Estimates for ideal, clean interfaces

Crystal, Method, Remark, Result
film of trigonal BaZnO₂ (011̄2) on cubic TlBr (110), estimated r²SCAN+rVV10, -, separation work 0.84 J m⁻²
film of tetragonal ZnSnP₂ (101) on tetragonal NbBO₄ (100), estimated r²SCAN+rVV10, -, separation work 0.65 J m⁻²
Cu3Au(111) on Sc2Si2O7(110) (thortveitite structure), estimated r²SCAN+rVV10, this method failed a lab check: a work of adhesion's change between two substrates, ideal work of separation (W_sep) 0.79 J m⁻²
P63/mmc Ti(0001) on I-42d AgAlSe2(103), estimated r²SCAN+rVV10, this method failed a lab check: work of separation, separation work 2.82 J m⁻²
film of trigonal ZrTe₂ (0001) on rhombohedral RbYS₂ (0001), estimated r²SCAN+rVV10, this method failed a lab check: work of separation, separation work 0.33 J m⁻²
film of cubic Bi₂Ru₂O₇ (111) on cubic V₃Sb (111), estimated r²SCAN+rVV10, -, separation work 4.52 J m⁻²
interface between Sr (001) and cubic perovskite-structured KMgF₃ (110), estimated r²SCAN+rVV10, this method failed a lab check: a work of adhesion's change between two substrates, ideal work of separation (W_sep) 0.5 J m⁻²
film of tetragonal NbRu (101) on orthorhombic ZrSi (010), estimated r²SCAN+rVV10, -, separation work 3.96 J m⁻²
film of cubic Cu (111) on hexagonal Nb₅N₆ (0001), estimated r²SCAN+rVV10, -, separation work 2.29 J m⁻²
I4/mmm TiAl3(001) on Pm-3m PbTiO3(110), estimated r²SCAN+rVV10, this method failed a lab check: work of separation, separation work 2.22 J m⁻²
Pm-3m CoAl(100) on P4/nmm TaMoN(001), estimated r²SCAN+rVV10, -, separation work 3.65 J m⁻²
film of cubic Sc₃InN (111) on cubic CoSi (111), estimated r²SCAN+rVV10, -, separation work 4.2 J m⁻²
film of tetragonal HfO₂ (001) on hexagonal BaAgSb (101̄0), estimated r²SCAN+rVV10, -, separation work 0.61 J m⁻²
film of cubic ScB₁₂ (110) on cubic CdSe (110), estimated r²SCAN+rVV10, this method failed a lab check: work of separation, separation work 1.53 J m⁻²
Pm-3m TbMg(100) on R-3m CuGaO2(01-12), estimated r²SCAN+rVV10, this method failed a lab check: work of separation, separation work 2.72 J m⁻²
film of cubic TiTc (100) on orthorhombic ZnO₂H₂ (001), estimated r²SCAN+rVV10, this method failed a lab check: work of separation, separation work 1.94 J m⁻²
film of tetragonal ZrAl₃ (001) on trigonal Ge₃N₄ (101̄0), estimated r²SCAN+rVV10, this method failed a lab check: work of separation, separation work 2.67 J m⁻²
film of cubic MgAg (110) on rhombohedral Y₂C (0001), estimated r²SCAN+rVV10, -, separation work 2.07 J m⁻²
film of hexagonal Ru (0001) on cubic Pd (100), estimated r²SCAN+rVV10, -, separation work 4.46 J m⁻²
film of cubic FeCo (110) on orthorhombic ZnCl₂ (100), estimated r²SCAN+rVV10, this method failed a lab check: work of separation, separation work 1.09 J m⁻²
film of hexagonal Hf (101̄0) on cubic TbHg (110), estimated r²SCAN+rVV10, -, separation work 2.87 J m⁻²
film of cubic Ag (100) on orthorhombic CrB (021), estimated r²SCAN+rVV10, -, separation work 2.78 J m⁻²
film of cubic HfO₂ (111) on cubic Li₂Se (111), estimated r²SCAN+rVV10, -, separation work 0.65 J m⁻²
Im-3m Fe(110) on Fm-3m SnTe(111), estimated r²SCAN+rVV10, this method failed a lab check: work of separation, separation work 1.98 J m⁻²